| crystal | symmetry | case | method | remark | transition level above valence band (0/-1) [eV] |
|---|---|---|---|---|---|
| Ca2Zn3Ag4P15Pd | P1 | Pd vacancy | ML-DD-RSH-CAM | further charges may be stable | 0.33 |
| Hg2Ge2AsP3 | #5 | v_As | ML-r2SCAN with HSE06 band edges | further charges may be stable | 0.18 |
| Ca2Cd3Si3P10 | #122 | Al_Si | ML-r2SCAN with HSE06 band edges | further charges may be stable | 0.05 |
| CsICl6 | #4 | v_Cl | ML-r2SCAN+rVV10 with HSE06 band edges | further charges may be stable | 1.93 |
| CuGaSeS | #24 | v_Cu | ML-DD-RSH-CAM | further charges may be stable | 0.08 |
| CdZnTeSe | #24 | Te_Cd | ML-HSE06 | further charges may be stable | 1.47 |
| SrLaMgTaO6 | #7 | Ni_Ta | ML-HSE06 | further charges may be stable | 1.02 |
| barium lanthanum platinum oxide BaLa2PtO5 | #127 | Si_O | ML-r2SCAN with HSE06 band edges | further charges may be stable | 2.06 |
| Sc2Sn3C2O11 | #9 | v_Sn | ML-r2SCAN+rVV10 with HSE06 band edges | further charges may be stable | 0.76 |
| BaTaF7 | Pa-3 | S on F's site | ML-r2SCAN with HSE06 band edges | further charges may be stable | 4.84 |
| ZnBeSi2N4 | #82 | Li_Zn | ML-HSE06 | further charges may be stable | 0.74 |
| lutetium oxide Lu2O3 | #206 | N_O | ML-HSE06 | further charges may be stable | 2.36 |
| calcium tin oxide Ca3SnO | #221 | H_i | ML-r2SCAN with HSE06 band edges | further charges may be stable | 0.23 |
| CaMgGe2O6 | C2/c | Co on Mg's site | ML-r2SCAN with HSE06 band edges | further charges may be stable | 5.18 |
| Tl3Bi2AsTe6 | #12 | Se_As | ML-r2SCAN+rVV10 with HSE06 band edges | further charges may be stable | 0.22 |
| GdI3 | P-31m | Mg on Gd's site | ML-r2SCAN+rVV10 with HSE06 band edges | further charges may be stable | 0.92 |
| CaYCuTeSe2 | #63 | O_Te | ML-DD-RSH-CAM | further charges may be stable | 1.69 |
| La3Zn3SiAs3SO7 | #2 | Li_Zn | ML-r2SCAN with HSE06 band edges | further charges may be stable | 0.10 |
| copper indium oxide CuInO2 | #194 | N_O | ML-HSE06 | further charges may be stable | 0.56 |
| Zn2TeSe | #156 | N_Se | ML-r2SCAN+rVV10 with HSE06 band edges | further charges may be stable | 0.06 |
| POF | #11 | O_F | ML-HSE06 | further charges may be stable | 1.89 |
| indium fluoride InF3 | #167 | v_F | ML-DD-RSH-CAM | further charges may be stable | 8.38 |
| magnesium zirconium nitride Mg4ZrN4 | #2 | Al_Zr | ML-r2SCAN with HSE06 band edges | further charges may be stable | 0.82 |
| BaSi6ON8 | #44 | Mn_Si | ML-HSE06 | further charges may be stable | 1.92 |
| CuGa2AsSe2 | #119 | Mg_Ga | ML-r2SCAN with HSE06 band edges | further charges may be stable | 0.03 |
| Cs3YSc2Se6 | C2/m | Sc vacancy | ML-r2SCAN+rVV10 with HSE06 band edges | further charges may be stable | 0.53 |
| bismuth platinum oxide Bi2PtO4 | #2 | v_O | ML-DD-RSH-CAM | further charges may be stable | 1.21 |
| silver beryllium tin sulfide Ag2BeSnS4 | #82 | N_S | ML-DD-RSH-CAM | further charges may be stable | 0.97 |
| Ga2S3 | P61 | Ni on Ga's site | ML-r2SCAN with HSE06 band edges | further charges may be stable | 0.94 |
| Li2Mg2(WO4)3 | #60 | N_O | ML-HSE06 | further charges may be stable | 2.40 |
| tin sulfide SnS2 | #43 | N_S | ML-HSE06 | further charges may be stable | 1.45 |
| silver magnesium lutetium selenide AgMg2LuSe4 | #8 | Ag_Mg | ML-HSE06 | further charges may be stable | 0.18 |